Learned estimates of DFT results for possibly hypothetical materials (not calculations).

Calculations on copper metavanadate (CuV2O6) in No. 34 with ML-r2SCAN+U yield an estimated E_gap of 1.77 eV.